Estimates for ideal, clean interfaces

{"compound": "Fm-3m YH2(111) on Fm-3m TbTe(100)", "method": "estimated r2SCAN+rVV10", "work of separation [J/m²]": 0.96}